| Compound | Symmetry | Case | Functional | Remark | Result |
|---|---|---|---|---|---|
| Xe(100) grown on MoSe₂(0001) | - | - | ML-r2SCAN+rVV10 | this method failed a lab check | separation work 0.16 J/m2 |
| InBi₇Au₈O₂₄ | Pm | - | ML-DFT-HSE06 | - | estimated E_g 2.13 eV |
| glassy SiCaBOxNy (Si:Ca:B = 54:31:15, O:N = 59:41) | - | - | ML-DFT-r2SCAN | a learned potential made the glass | ε_s 8.8 |
| double-layer ZrI₂ | - | - | ML-r2SCAN+rVV10 | this method failed a lab check | interfacial work of separation 0.250 J/m2 |
| LaPb₃(100) grown on CrSb(0001), coincidence cell 3 | - | - | ML-r2SCAN+rVV10 | this method failed a lab check | separation work 2.03 J/m2 |
| BaNi2C3 | I-4 | - | ML-r2SCAN+rVV10 | - | estimated E_g 0.00 eV |
| Li₂CuVO₄ | Pna2₁ | - | ML-DFT-r2SCAN | - | estimated E_g 1.42 eV |
| AlAsP (P content 68.75%)/Al₀.₄₃₇₅Ga₀.₅₆₂₅As₀.₄₃₇₅P₀.₅Sb₀.₀₆₂₅ interface, (110) orientation, at the in-plane lattice constant of GaAs | - | - | ML-HSE06 + spin-orbit coupling | this method failed a lab check | valence-band edge of AlAs₀.₃₁₂₅P₀.₆₈₇₅ above that of Al₀.₄₃₇₅Ga₀.₅₆₂₅As₀.₄₃₇₅P₀.₅Sb₀.₀₆₂₅ -0.49 eV |
| LiCuGa₂ | P4/mmm | - | ML-r2SCAN+rVV10 | - | bulk modulus K 79 GPa |
| RhBi/4H-SiC(0001) metal-semiconductor junction | - | - | ML-DFT-r2SCAN | - | specific interface energy γ_i 0.87 J/m2 |
| Sn | Fd-3m | dilute Rh solute | ML-DFT-r2SCAN | - | solution energy relative to the elemental solute 0.56 eV |
| Ag2MgTe2 | P-3m1 | P on Mg's site | ML-r2SCAN+rVV10 with HSE06 band edges | further charges may be stable | (0/+) level relative to the valence band maximum 0.49 eV |
| In₀.₁₈₇₅Al₀.₁₂₅Ga₀.₆₈₇₅As₀.₆₂₅P₀.₃₇₅/GaAsSb (Sb content 56.25%) interface, (001) orientation, at the in-plane lattice constant of GaAs | - | - | ML-HSE06 + spin-orbit coupling | this method failed a lab check | conduction-band edge of GaAs₀.₄₃₇₅Sb₀.₅₆₂₅ above that of In₀.₁₈₇₅Al₀.₁₂₅Ga₀.₆₈₇₅As₀.₆₂₅P₀.₃₇₅ 0.05 eV |
| NaInH₄(010) | Cmcm | - | ML-DFT-r2SCAN | - | surface energy σ 0.10 J/m2 |
| glassy Ge₀.₂₄Te₀.₂₅S₀.₅₁ | - | - | ML-DFT-r2SCAN | a learned potential made the glass | ε_s 9.7 |
| YCoNi(001) | Imma | - | ML-DFT-r2SCAN | - | surface energy σ 1.60 J/m2 |
| Ta3Zn3CuSn5Rh9 | I-4m2 | - | ML-DFT-r2SCAN | - | estimated E_g 0.00 eV |
| Ta₂V₂C₃(010) | C2/m | - | ML-DFT-r2SCAN | - | WF 3.75 eV |
| Cu₂ZnSnSe₂S₂ | C2 | - | ML-DFT-r2SCAN | - | average lattice thermal conductivity κ_L at 300 K without isotope scattering (Boltzmann transport equation, r2SCAN) 6.9 W/(m·K) |
| rhombohedral Al₂O₃(112̄3) covered by NaCl(110) | - | - | ML-r2SCAN+rVV10 with HSE06 band edges | - | valence-band edge of NaCl above that of Al₂O₃ -0.08 eV |
| GdIr2 | Fd-3m | - | ML-DFT-r2SCAN | - | estimated E_g 0.00 eV |
| MgMoO₄ | P2/c | lithium on the magnesium site (Li(Mg)), at the chemical potential limit most favorable to the defect | ML-r2SCAN with HSE06 band edges | further charges may be stable | formation energy with the Fermi level at midgap 0.94 eV |
| Cr₅Fe₃Co₅Ni₂O₂₀ | P6̄ | - | ML-r2SCAN+U | - | electron band mass 10.1 m₀ |
| CaRh6B4 | P6/mmm | - | ML-DFT-r2SCAN | - | heat of formation -0.53 eV/atom |